Surrogate-model predictions for real and hypothetical materials (not calculations)

* LiZn7Sb14P3 (C2/c): ML-r²SCAN and r²SCAN+rVV10 ε(0) 19
* RuAs3O9 (P-1): ML-DFT (r2SCAN) rigidity modulus 31 GPa